ML estimates for materials that may not exist (not calculations).

Calculations on K4SnSiSe6 in P21 with ML-r²SCAN+rVV10 yield a hole mass of 3.7 m_e.